Machine-learning estimates, not calculations

* ZnSe (F-43m), S interstitial in charge state -2, zinc-blende: ML-estimated HSE06 long-range migration barrier 1.18 eV